Machine-learning estimates, not calculations

{"compound": "SiC", "space_group": "P63mc", "system": "Ta migration by the vacancy mechanism, 4H, on C's site, paired with a vacancy of C, charge -1", "method": "ML-r2SCAN", "migration barrier [eV]": 4.51}
{"compound": "AlN", "space_group": "P63mc", "system": "diffusing Mo interstitials, q = +1, wurtzite", "method": "ML-estimated r2SCAN", "migration barrier [eV]": 1.98}
{"compound": "Al2O3", "space_group": "C2/m", "system": "migration of interstitial fluorine, θ-phase, charge +1", "method": "ML-predicted r2SCAN", "diffusion barrier [eV]": 1.31}
{"compound": "Ge", "system": "+1 state of mobile interstitial Ru, diamond-cubic", "method": "ML-predicted r2SCAN", "migration barrier [eV]": 0.64}
{"compound": "ZnS", "system": "Ti(i), q = +1, zinc-blende", "method": "surrogate HSE06", "rate-limiting migration barrier [eV]": 1.33}
{"compound": "rock-salt MgO", "system": "interstitially diffusing Cu in the 0 charge state", "method": "estimated r2SCAN", "energy barrier for diffusion (excluding formation) [eV]": 0.3}
{"compound": "bulk 2H-WSe2", "system": "Ca in interstitial configuration [+2]", "method": "ML-predicted r2SCAN", "diffusion barrier [eV]": 1.4}
{"compound": "BeO", "system": "Sb interstitial, q = +1, wurtzite", "method": "ML-estimated r2SCAN", "migration barrier [eV]": 1.34}